Machine-learning estimates for known or invented materials (not first-principles results):

With ML-r2SCAN, we obtain for SrPt2In (R-3m, No. 166) a plasma frequency of 5.2 eV.
Calculations on Nb12Fe5Sn4Mo2 (P2221, No. 17) with ML-r2SCAN yield a plasma frequency of 1.9 eV.
With ML-r2SCAN+rVV10, we obtain for LiCrTe2 (I41/amd) a plasma frequency of 1.2 eV.
Calculations on WNi9Ga2 (P4/mmm, No. 123) with ML-r2SCAN yield a plasma frequency of 2.1 eV.